Properties predicted by machine learning for possibly hypothetical materials (not simulated directly)

Task: estimate the ML-r²SCAN result for AgHfPd4 (#12).
Answer: heat of formation -0.53 eV/atom

Q: What does ML-r2SCAN+rVV10 with HSE06 band edges give for TiAl(101) on La2SiO5(100) (X1 oxyorthosilicate structure)?
A: The φBn is 1.84 eV.